formula  symmetry  method  reflectance (λ = 650 nm) [%]
tetragonal Mn2AuSi  P4/mmm  ML-r²SCAN  54.8
orthorhombic CaIr3Si2  Imma  ML-r²SCAN  50.5
Sc2ZnS  Cmcm  ML-r²SCAN  58.7
tetragonal YZr4Co5  P4/mmm  ML-r²SCAN  45.5